# Estimates from a network trained on simulations (not simulated directly)

ML-r2SCAN gives In3Na7Se8 (P-1) a mean longitudinal polar phonon of 21 meV. ML-r2SCAN gives Pr3Si2Se8Br (P-1) a mean longitudinal polar phonon of 20 meV.